Estimates, from a fitted model

Each compound, then its ML-estimated bulk modulus [gigapascals]
Nb₂Eu₂S₇: 62
V₂H: 170
NiCrC₂: 210
Y₂TiO₅: 140
ScH₅Se₂O₈: 27
Pt₃Se₂: 140
DyCoC6Br6O4: 12
Si0.39Mo0.61S2: 41
Al₂GeC: 120
Cs₂N₄Pd₃O₁₄: 19
CaBa₂SbN: 39
GdNa₂O₃: 77
TbB₂Ru₂: 180
MoN₂: 330
ZrC₀.₉₃₀₆B₀.₀₀₉₄: 220
V0.91Te1.2S0.8: 41
SmFe7O12: 200
Cr₀.₀₈B₀.₉₂S: 51
Fe₀.₉₅Sc₀.₀₅O₀.₉₂: 160
NiFe₂Ba₉O₁₃: 90
GaIn₃Sb₄: 49
Lu₃SrGe₂P₃O₁₇: 130
Mn₀.₀₂₂₂Cu₀.₇₁₇₈Cd₀.₁₈Mg₀.₀₈Al₂O₄: 210
Mg₀.₈Mn₀.₂O: 160